{"compound": "bismuth orthoborate (BiBO₃)", "space_group": "No. 161", "method": "ML-DFT (r2SCAN)", "static dielectric constant ε0": 26}
{"compound": "KNbWO₆", "space_group": "No. 59", "method": "ML-DFT (r2SCAN)", "static dielectric constant ε0": 33}
{"compound": "NaScSn", "space_group": "No. 129", "method": "ML-DFT (r2SCAN)", "static dielectric constant ε0": 19}
{"compound": "Li2CdGeS4", "space_group": "Pmn21", "method": "ML-DFT (r2SCAN)", "static dielectric constant ε0": 8}
{"compound": "Tm2TiPtSO13", "space_group": "C2/m", "method": "ML-r²SCAN and r²SCAN+rVV10", "static dielectric constant ε0": 12}
{"compound": "indium phosphate (InPO₄)", "space_group": "No. 152", "method": "ML-DFT (r2SCAN)", "static dielectric constant ε0": 7}
{"compound": "Sc3VSn2O9", "space_group": "P21/m", "method": "ML-hybrid DFT (HSE06)", "static dielectric constant ε0": 24}
{"compound": "GdCrOS₂", "space_group": "No. 12", "method": "ML-hybrid DFT (HSE06)", "static dielectric constant ε0": 17}
{"compound": "K2LiRhH6", "space_group": "P-43n", "method": "ML-DFT (r2SCAN)", "static dielectric constant ε0": 8}
{"compound": "K₃Y₄TlAs₂O₁₄", "space_group": "No. 12", "method": "ML-DFT (r2SCAN)", "static dielectric constant ε0": 13}
{"compound": "BaCo₂(PO₄)₂", "space_group": "No. 147", "method": "ML-r²SCAN+U and HSE06", "static dielectric constant ε0": 8}
{"compound": "LaYGa2O6", "space_group": "Cmmm", "method": "ML-DFT (r2SCAN)", "static dielectric constant ε0": 31}
{"compound": "Sr₂GaAlO₅", "space_group": "No. 46", "method": "ML-DFT (r2SCAN)", "static dielectric constant ε0": 13}
{"compound": "BaAu3GaS4", "space_group": "C2/m", "method": "ML-r²SCAN and r²SCAN+rVV10", "static dielectric constant ε0": 11}
{"compound": "YB₂O₄F", "space_group": "No. 145", "method": "ML-DFT (r2SCAN)", "static dielectric constant ε0": 10}
{"compound": "MoSeCl", "space_group": "No. 216", "method": "ML-DFT (r2SCAN)", "static dielectric constant ε0": 9}